{"compound": "manganese tantalum vanadium selenide Mn6TaVSe8", "space_group": "P-4m2, #115", "method": "ML-DFT (r2SCAN)", "electronic permittivity": 6.55}
{"compound": "LaBr2 (lanthanum dibromide)", "space_group": "P63/mmc, #194", "method": "ML-r2SCAN+rVV10 and HSE06", "electronic permittivity": 5.83}
{"compound": "lithium silver hafnium oxide LiAgHfO3", "space_group": "P21/m, #11", "method": "ML-DFT (r2SCAN)", "electronic permittivity by r2SCAN": 4.29}
{"compound": "AgH2C2S", "space_group": "P-1, #2", "method": "ML-DFT (r2SCAN)", "electronic permittivity by r2SCAN": 4.50}
{"compound": "Ca2SbN3", "space_group": "P-1, #2", "method": "ML-DFT (r2SCAN)", "electronic permittivity": 5.51}
{"compound": "titanium chromium molybdenum oxide Ti2CrMoO6", "space_group": "I4/mmm, #139", "method": "ML-r2SCAN+U and HSE06", "electronic permittivity": 6.49}
{"compound": "IrGeAs", "space_group": "Pmn21, #31", "method": "ML-hybrid DFT (HSE06)", "electronic permittivity": 18.0}
{"compound": "CuSi2NiAg4O8", "space_group": "P-1, #2", "method": "ML-hybrid DFT (HSE06)", "electronic permittivity": 4.17}
{"compound": "SrGa2O4 (strontium gallate)", "space_group": "P21/m, #11", "method": "ML-DFT (r2SCAN)", "electronic permittivity by r2SCAN": 3.56}
{"compound": "tin oxide Sn9O14", "space_group": "P2/c, #13", "method": "ML-hybrid DFT (HSE06)", "electronic permittivity": 4.80}
{"compound": "lutetium hafnium protactinium oxide LuHfPaO6", "space_group": "P21/c, #14", "method": "ML-hybrid DFT (HSE06)", "electronic permittivity": 4.31}
{"compound": "ZnBeSi2N4", "space_group": "I-4", "method": "ML-DFT (r2SCAN)", "electronic permittivity": 4.61}
{"compound": "MoY3H9O12", "space_group": "P-1, #2", "method": "ML-hybrid DFT (HSE06)", "electronic permittivity": 3.03}
{"compound": "CaGeB2O6", "space_group": "C2/c, #15", "method": "ML-hybrid DFT (HSE06)", "electronic permittivity": 3.12}
{"compound": "yttrium lutetium oxide Y3LuO6", "space_group": "Cmc21, #36", "method": "ML-hybrid DFT (HSE06)", "electronic permittivity": 3.73}
{"compound": "AgCs2As2Cl13", "space_group": "C222, #21", "method": "ML-DFT (r2SCAN)", "electronic permittivity by r2SCAN": 3.29}